Approximate values: calculated results with some random noise added.

Here the donor ionization energy (1+/0) for the Sc-Fe pair (ScGa–FeGa) in GaN (gallium nitride) is given by approximate DFT-HSE06 as 3.22 eV.
In the case of the H-C pair (H_i–C_i) in cubic diamond (carbon), the acceptor level (0/1−) below E_c from approximate DFT-HSE06 is about 1.4 eV.
Note that the approximate DFT-HSE06 double donor level (2+/1+) below E_c for B on Si's site next to C on N's site in β-Si3N4 (P63/m) is about 5.4 eV.
Within the approximate DFT-HSE06 approximation, the transition level (2+/0) below E_c for the vacancy-Mg pair (VO–MgTi) in rutile (titanium dioxide) (remark: sensitive to the host's soft mode; the host may rearrange around Mg_Ti–v_O(+2)) takes the value about 2.84 eV.
Applied to the vacancy-Si pair (VO–SiHf) in baddeleyite-type hafnium oxide, approximate DFT-HSE06 gives the transition level (2+/0) below E_c as 1.4 eV.
For the W-Sn pair (WIn–SnGa) in monoclinic InGaZnO4 (IGZO) (P2/m, no. 10, chemically ordered alloy) (remark: Sn_Ga–W_In(+3) can rearrange into a lower defect; Sn_Ga–W_In(+2) can rearrange into a lower defect), the triple donor level (3+/2+) below E_c expected from approximate DFT-HSE06 is about 0.55 eV.
Method: approximate DFT-HSE06; property: transition level (1−/3−) below E_c; structure: the Y-Ca pair (YZr–CaZr) in monoclinic zirconia (remark: the host may rearrange around Ca_Zr–Y_Zr(-1)); value: about 3.82 eV.
For Si on C's site next to Ti on Si's site in 4H-SiC (P63mc), approximate DFT-HSE06 gives the transition level (3+/1+) below E_c as about 2.85 eV.
Entry for the H-vacancy pair (H_i–V_W) in 2H-tungsten diselenide: approximate DFT-HSE06 double acceptor level (1−/2−) below E_c = about 0.8 eV.
Property: acceptor level (0/1−) below E_c; system: the N-Ca pair (NO–CaZr) in monoclinic zirconia (P21/c, no. 14) (remark: the host may rearrange around Ca_Zr–N_O(0); Ca_Zr–N_O(-1) has rearranged away from the named sites; the host may rearrange around Ca_Zr–N_O(-1)); approximate DFT-HSE06 value: about 2.76 eV.
Evaluating the double acceptor level (1−/2−) below E_c for the vacancy-In pair (VGa–InGa) in GaN (gallium nitride) (remark: In_Ga–v_Ga can rearrange into a lower defect) with approximate DFT-HSE06 gives 1.29 eV.
We consider the O-Hf pair (O_i–Hf_Y) in C-type yttrium oxide, for which the approximate DFT-HSE06 double acceptor level (1−/2−) below E_c is about 0.2 eV.
Method: approximate DFT-HSE06; property: double donor level (2+/1+) below E_c; structure: the vacancy-Sc pair (VMg–ScMg) in MgO (magnesium oxide); value: about 6.5 eV.
The value we adopt for the approximate DFT-HSE06 double acceptor level (1−/2−) below E_c of the C–vacancy pair (VGe–CGe) in Ge (germanium) is about 0.45 eV.
Property: donor ionization energy (1+/0); system: the vacancy-N pair (VS–NS) in 2H-molybdenum disulfide (P63/mmc, no. 194); approximate DFT-HSE06 value: 1.34 eV.
The short answer is that the approximate DFT-HSE06 double donor level (2+/1+) below E_c for the Mg-C pair (MgGa–CO) in β-gallium oxide (remark: the host may rearrange around C_O–Mg_Ga(+1)) is about 1.83 eV.
For a system consisting of the N-B pair (NC–BC) in 3C-silicon carbide (F-43m, no. 216), the approximate DFT-HSE06 donor ionization energy (1+/0) is about 2.0 eV.
